Within ML-DFT (r2SCAN), the (001) surface of Sr2Ag6P5 (I4/mmm) is found to have an adsorption energy of H by r2SCAN of -0.08 eV.
Within ML-RPBE, the O2Zr (110) surface (C2/m, #12) is found to have an adsorption energy of C by RPBE of 4.64 eV.
the Ba2MgO6W (10-1) surface (P21/c, #14) was studied in an ML model of the study of adsorption in HSE06 (starting from r²SCAN's structures), where its adsorption energy of OH by HSE06 equals 0.86 eV.
Within ML-DFT (r2SCAN), the GeIn2La (001) surface (P4mm, #99) is found to have an adsorption energy of N by r2SCAN of -0.13 eV.
Within an ML model of the study of adsorption in HSE06 (starting from r²SCAN+rVV10's structures), the MnNd2S4 (111) surface (Fd-3m, #227) is found to have an adsorption energy of H by HSE06 of 0.41 eV.
The (10-14) surface of HfVCN (R3m) was studied in ML-RPBE, where its adsorption energy of H2O by RPBE equals -0.58 eV.
the Ag2BaP4 (001) surface (Fddd, #70) was studied in an ML model of the study of adsorption in HSE06+D4 (starting from r²SCAN's structures), where its adsorption energy of Cl by HSE06+D4 equals -1.48 eV.
the AlHf4N3 (0001) surface (P63/mmc, #194) was studied in ML-RPBE, where its adsorption energy of H by RPBE equals -1.20 eV.
Within ML-RPBE, the (010) surface of Y4S (Cmce) is found to have an adsorption energy of CO by RPBE of -2.91 eV.
the BNiTa (131) surface (Cmcm, #63) was studied in ML-BEEF-vdW, on RPBE's structures, where its adsorption energy of CO by BEEF-vdW equals -1.86 eV.
the B5CuMg2 (130) surface (Cmcm, #63) was studied in ML-RPBE, where its adsorption energy of OH by RPBE equals -1.50 eV.
Within ML-DFT (r2SCAN), the Al3Ge2S4Sc3 (0001) surface (P-6, #174) is found to have an adsorption energy of H by r2SCAN of -0.46 eV.
the Sc10Te12Y5 (10-12) surface (P63/mcm, #193) was studied in ML-RPBE, where its adsorption energy of H by RPBE equals -0.90 eV.
Within ML-DFT (r2SCAN), the HfN4Ti2Zr (201) surface (P2/m, #10) is found to have an adsorption energy of C by r2SCAN of 3.17 eV.
Within ML-DFT (r2SCAN), the ordered Ge0.25Si0.75 (111) surface (Pm-3m, #221) is found to have an adsorption energy of CO by r2SCAN of -0.77 eV.
Within ML-RPBE, the HN4Ti5 (10-17) surface (R-3m, #166) is found to have an adsorption energy of H by RPBE of -0.47 eV.